Machine-learning estimates, not calculations

* niobium(100) [Im-3m]/Mo3Ge(100) [Pm-3n] interface: estimated r2SCAN+rVV10 interface separation energy 4.61 J/m^2
* PdHg(101) [P4/mmm]/indium antimonide (100) [F-43m] interface: estimated r2SCAN+rVV10 (remark: this method failed a lab check: work of separation) interface separation energy 1.09 J/m^2
* P-3m1 SiTe2(0001) on Fd-3m TiW(100) [bcc (100)]: estimated r2SCAN+rVV10 interface separation energy 3.11 J/m^2
* nickel monoaluminide (110) [Pm-3m]/discandium carbide (0001) [P-3m1] interface: estimated r2SCAN+rVV10 interface separation energy 3.25 J/m^2
* P63/mmc NbSe2(0001) on Fm-3m Co2MnSi(111): estimated r2SCAN+rVV10 interface separation energy 2.08 J/m^2
* niobium monoxide (100) [Pm-3m]/niobium nitride (100) [Fm-3m] interface: estimated r2SCAN+rVV10 interface separation energy 4.69 J/m^2
* HoMg(110) [Pm-3m]/erbium(10-11) [P63/mmc] interface: estimated r2SCAN+rVV10 interface separation energy 2.1 J/m^2
* titanium carbide (100) [Fm-3m]/indium antimonide (110) [F-43m] interface: estimated r2SCAN+rVV10 (remark: this method failed a lab check: work of separation) interface separation energy 0.71 J/m^2
* Nb4N5(001) [I4/m]/pentamolybdenum trisilicide (100) [I4/mcm] interface: estimated r2SCAN+rVV10 interface separation energy 3 J/m^2
* tin(100) [I41/amd]/aluminum fluoride (10-11) [R-3c] interface: estimated r2SCAN+rVV10 (remark: this method failed a lab check: work of separation) interface separation energy 0.25 J/m^2
* P63/mmc Tm(10-11) on Fd-3m PrMg2(111): estimated r2SCAN+rVV10 interface separation energy 2.02 J/m^2
* Pbcn FeAl3Si2(001) on Pm-3m SrTiO3(100): estimated r2SCAN+rVV10 (remark: this method failed a lab check: work of separation) interface separation energy 1.75 J/m^2
* LaZn(100) [Pm-3m]/dimolybdenum nitride (001) [I41/amd] interface: estimated r2SCAN+rVV10 interface separation energy 3 J/m^2
* Fm-3m Pd(111) on I41/amd Zr9S2(001): estimated r2SCAN+rVV10 interface separation energy 4.92 J/m^2
* C2/m Pt3Si(10-1) on Pm-3m ZrRh3(110): estimated r2SCAN+rVV10 interface separation energy 4.67 J/m^2
* LaRh(001) [Cmcm]/Cu2CdSiTe4(001) [I-42m] interface: estimated r2SCAN+rVV10 (remark: this method failed a lab check: work of separation) interface separation energy 1.44 J/m^2